Machine-learning estimates, not calculations

zinc-blende AlAs, substitutional C on the As sublattice diffusing with a As vacancy, q = -2 by surrogate HSE06 → diffusion barrier 2.95 eV
Ge in Fd-3m, I hopping via vacancies, diamond-cubic, on Ge's site, paired with a vacancy of Ge, charge +2 by estimated r2SCAN → kinetic barrier to long-range diffusion 1.51 eV
3C-SiC, vacancy-mediated Cr_C (V_C partner) in charge state 0 by surrogate r2SCAN → kinetic barrier to long-range diffusion 5.71 eV
tetragonal ZrO2, +2 state of interstitial S atoms by ML-predicted HSE06 → migration barrier 1.34 eV
CdTe in F-43m, interstitially diffusing Si [+2], zinc-blende by surrogate HSE06 → kinetic barrier to long-range diffusion 0.83 eV
GaN, S(i) with charge +2, wurtzite by surrogate HSE06 → migration enthalpy 1.43 eV
GaP, +2 state of Ba interstitial, zinc-blende by estimated HSE06 → migration barrier 1.51 eV
YOF in R-3m, Si migration by the interstitial mechanism, rhombohedral, charge -2 by ML-r2SCAN → kinetic barrier to long-range diffusion 1.61 eV
Si in Fd-3m, iodine migration by the vacancy mechanism, diamond-cubic, on Si's site, paired with a vacancy of Si, charge -1 by ML-predicted HSE06 → long-range migration barrier 1.77 eV
cuprite Cu2O, interstitial Al [+1] by ML-predicted r2SCAN → migration barrier 1 eV
fcc Au, Ca on Au moving with a neighbouring V_Au by estimated r2SCAN → migration barrier 0.95 eV
GaSb in F-43m, interstitial Mn atoms, q = +2, zinc-blende by ML-estimated r2SCAN → rate-limiting migration barrier 0.57 eV
rock-salt MgO, Y on Mg moving with a neighbouring V_Mg with charge -1 by estimated r2SCAN → migration barrier 2.8 eV
ZnTe, -1 state of Zn-site Mn with an adjacent Zn vacancy, zinc-blende by surrogate HSE06 → migration enthalpy 1.34 eV
tetragonal SrTiO3, Zr atom at an interstitial site carrying total charge +2 by ML-HSE06 → migration barrier 1.79 eV
Sc2O3 in Ia-3, Pd in interstitial configuration carrying total charge 0, bixbyite by surrogate HSE06 → diffusion barrier 0.73 eV